A fitted model's guesses for possibly hypothetical materials:

According to ML-r2SCAN + spin-orbit coupling, Na5KBr6 (space group C2/m) has a spin-splitting energy ΔE (CB) of 0 meV.
According to ML-r2SCAN + spin-orbit coupling, Na3Sr3Al2GaF18 (space group P212121) has a spin-splitting energy ΔE (CB) of 0 meV.
According to ML-r2SCAN + spin-orbit coupling, ZrN7Cl2F2 (space group P-1) has a spin-splitting energy ΔE (CB) of 0 meV.
At the ML-r2SCAN + spin-orbit coupling level, Rb2Ag2ThTe4 (space group C2/m) shows a spin-splitting energy ΔE (CB) of 0 meV.